Read every value below as a machine-learned estimate of what the stated method would give, not as a calculation or measurement. Some random noise has been added.

The short answer is that the ML-estimated DFT (r2SCAN) interfacial dopant segregation energy for a single Ti interstitial where Co meets Ge(110) (remark: an idealized interface) is about -3.25 eV.
What does ML-estimated DFT (r2SCAN) give for the segregation energy (best interface site versus semiconductor bulk, negative values favour pile-up) of a single Mo interstitial located at the SiGe(110)/V5Si3 boundary (remark: an idealized interface)? about -3.1 eV.
Method: ML-estimated DFT (r2SCAN); property: dopant segregation energy (best interface site relative to the semiconductor interior, negative if the interface is preferred); structure: Bi on a host lattice site at the interface that Si(110) forms with Er (remark: an idealized interface); value: -2.7 eV.
The ML-estimated DFT (r2SCAN) data give the segregation energy per atom (most stable interface position minus a position inside the semiconductor) for one S atom in place of a host Ge atom at the interface of Ta5Si3 (relaxed from COD 1528331) on Ge(001) (remark: an idealized interface) as -3.5 eV.
For H at an interstitial site at the interface of Si(001) with an overlayer of amorphous Al2Mg2O5 (remark: an idealized interface; a learned potential made the glass), the segregation energy (minimum dopant energy over interface sites minus its energy within the semiconductor) expected from ML-estimated DFT (r2SCAN) is about -0.4 eV.
Method: ML-estimated DFT (r2SCAN); property: segregation energy (final minus initial energy as the dopant leaves the semiconductor interior for the best interface site); structure: the ZrGe2/Ge(001) heterointerface hosting a single Mn interstitial (remark: an idealized interface); value: -3.41 eV.
In the case of Ga on a host lattice site at the boundary between Ge(001) and a film of ScSi (remark: an idealized interface), the solute segregation energy (energy with the dopant at its preferred interface site less that with it in the semiconductor) from ML-estimated DFT (r2SCAN) is -0.8 eV.
Going by ML-estimated DFT (r2SCAN), the segregation energy for an interstitial Pt atom where HfGe (FeB type) meets Si(001) (remark: an idealized interface) should be -3.1 eV.
The ML-estimated DFT (r2SCAN) result for the interface segregation energy of Pt at an interstitial site where W meets Si(110) (remark: an idealized interface) is -2.6 eV.
With ML-estimated DFT (r2SCAN), the interfacial segregation energy (energy at the preferred interface site, taking the semiconductor interior as zero) for P on the Si sublattice at the interface between ScIr (relaxed from COD 1537629) and Si(110) (remark: an idealized interface) is -1.5 eV.
According to ML-estimated DFT (r2SCAN), the segregation energy per atom (most stable interface position minus a position inside the semiconductor) for the Ag_i defect at the boundary between Ge(001) and a film of Y5Si3 (remark: an idealized interface) equals -3.5 eV.
If ML-estimated DFT (r2SCAN) is used for substitutional Sn on the Ge site at the boundary between Ge(111) and a film of In (remark: an idealized interface), the resulting interface segregation energy (lowest-energy interface site minus semiconductor bulk site) is -0.3 eV.
